Surrogate-model predictions

Task: estimate the ML-estimated HSE06 hybrid DFT result for a nearest-neighbor C_Al–Mn_Al pair in wurtzite AlN (space group P6₃mc) (remark: shallow levels aren't counted).
Answer: (-/2-) charge transition level above the VBM 4.51 eV

Q: What does surrogate HSE06 hybrid DFT give for P on C's site next to a vacancy of Si in 4H-SiC (space group P63mc)?
A: The binding energy of the complex (p-type limit, EF = Ev, positive = bound) is 1.6 eV.

Task: estimate the ML-predicted HSE06 hybrid DFT result for a nearest-neighbor C_S–Ca_Mo pair in molybdenite (MoS₂) (space group P6₃/mmc) (remark: shallow levels aren't counted).
Answer: (-/2-) charge transition level above the VBM 0.99 eV

Q: What does estimated HSE06 hybrid DFT give for a nearest-neighbor Al_La–Nb_La pair in hexagonal La₂O₃ (remark: shallow levels aren't counted)?
A: The (-/2-) charge transition level above the VBM is 4.95 eV.